Rough figures, taken from calculations and perturbed at random.

Using approximate DFT-r2SCAN, we find that the three-dimensional diffusion barrier (upper limit) for Cr migration by the interstitial mechanism in HfZrO4 (Pc, ordered ferroelectric, charge +3, unpaired electrons: 3) is 3.8 eV.
Entry for Ni migration by the interstitial mechanism in HfSiO4 (I41/amd, zircon-type, charge 0): approximate DFT-r2SCAN three-dimensional diffusion barrier (upper limit) = 2.16 eV.
[approximate DFT-r2SCAN] The three-dimensional diffusion barrier (upper limit) for the silicon–vacancy pair moving on the tantalum sublattice in WC-type tantalum nitride is about 4.6 eV.
For Ge migration by the vacancy mechanism in ZrO2 (P21/c, monoclinic, on Zr's site, paired with a vacancy of Zr, charge -4), the approximate DFT-r2SCAN three-dimensional diffusion barrier (upper limit) is 3.69 eV.
With the approximate DFT-r2SCAN functional, the three-dimensional diffusion barrier (upper limit) for Ga migration by the vacancy mechanism in TiSi2 (Fddd, C54, on Ti's site, paired with a vacancy of Ti) works out to about 3.68 eV.
Evaluating the three-dimensional diffusion barrier (upper limit) for diffusion of interstitial nickel in zircon-type ZrSiO4 (q = +2, unpaired electrons: 2) with approximate DFT-r2SCAN gives about 2.46 eV.
Going by approximate DFT-r2SCAN, the three-dimensional diffusion barrier (upper limit) for diffusion of interstitial potassium in ordered crystalline IGZO (q = +1) (remark: r2SCAN's barrier changed by -0.36 eV from the smaller supercell to the larger, so it may not be converged in the cell's size; In r2SCAN a form with the displaced host atom further from the guest, or the host further rearranged, lies up to 0.2 eV below the lowest compact form) should be 2.0 eV.
For the three-dimensional diffusion barrier (upper limit) for Ru migration by the interstitial mechanism in BeO (P63mc, wurtzite, charge +1, unpaired electrons: 1), the approximate DFT-r2SCAN value is 1.7 eV.
